Approximate values from a learned model for real and hypothetical materials (not calculations).

LiRh5 [P4/mmm]
functional: ML-r²SCAN
ρλ along the worst axis: 10.6 ×10⁻¹⁶ Ω m²

Mn3Mo6H2S19 [C2/m], at 300 K
functional: ML-r2SCAN+rVV10
κ-weighted median phonon speed: 2.94 km s⁻¹

AlLi7 [Fm-3m, No. 225]
functional: ML-r²SCAN
dip reflectivity R_dip: 50.5 %

DySbP2 [P-1, No. 2], at T = 300 K
functional: ML-r²SCAN
lattice thermal conductivity: 3.9 W m⁻¹ K⁻¹

CoTlPO4 [C2/c, No. 15]
functional: ML-r²SCAN
maximum phonon gap: 301 cm-1

MnGe [Fm-3m, No. 225]
functional: ML-r²SCAN
elastic tensor component C44: 43.1 GPa

CaSO4 [Cmcm, No. 63]
functional: ML-r2SCAN shifted to the HSE06 gap
refractive index at 589 nm: 1.61

Ca5MgO6 [C2/m, No. 12], v_Mg center, under the most favorable growth conditions for the defect
functional: ML-r2SCAN with HSE06 band edges
remark: further charges may be stable
formation energy E_f of the defect with charge -1 for a Fermi level at the top of the valence band: 4.24 eV

VSc3O7 [C2221, No. 20], Mg_i center
functional: ML-r2SCAN, against HSE06's band edges
deepest defect transition level, from the nearer of the VBM and CBM: 0.68 eV

Fr3YbCl6 [R3]
functional: ML-HSE
estimated lowest direct bandgap: 3.81 eV

Mg12In3Ga3Cu4Pt2 [Cm]
functional: ML-r²SCAN
negative ratio of transverse to axial strain: 0.275

C7H6N4O4 [P-1]
functional: ML-r2SCAN+rVV10
net spin moment: 0.000 Bohr magnetons per atom

C4H3N3O4Zn [Pca21]
functional: ML-r2SCAN + spin-orbit coupling
VB spin splitting: 0.02 meV

La12FeSiIr9 [Amm2, No. 38]
functional: ML-r²SCAN
interband ε_2 at 5 eV: 8.7

SnPdCu2 [P4/mmm, No. 123]
functional: ML-r²SCAN
wavelength at the reflectance minimum: 477 nm

Sr3Al7PtAu [Pm]
functional: ML-r²SCAN
mass density: 5.10 g cm⁻³

PtO2 [Pnnm, No. 58], S_O center
functional: ML-r2SCAN with HSE06 band edges
remark: further charges may be stable
transition level ε(0/-1) measured down from the CBM: 0.02 eV

VCuK2S4 [Fddd, No. 70]
functional: ML-r2SCAN+rVV10
phonon contribution to the Helmholtz free energy (T = 100 K): 33.1 meV/atom

CsPbF2Cl [Cmcm]
functional: ML-r2SCAN+rVV10
energy separation to the next conduction band: 0.34 eV

Rb2Co2F9 [P-4m2], at 300 K
functional: ML-r2SCAN+U
lattice thermal diffusivity α_L: 0.392 mm²/s

CuIr5Ti4 [P4/mmm, No. 123]
functional: ML-r²SCAN
cell volume per atom: 14.5 Å^3/atom

Rh2Mg2Ba [P4/nmm, No. 129]
functional: ML-r²SCAN
elastic anisotropy (universal index): 0.274

Ni2ScZn4 [R-3m]
functional: ML-r²SCAN
interband ε_2 at 0.75 eV: 58

tetragonal Ir3Si(001) on top of cubic Al(100), coincidence cell 3
functional: ML-r2SCAN+rVV10
work function of Ir3Si minus that of Al: 1.04 eV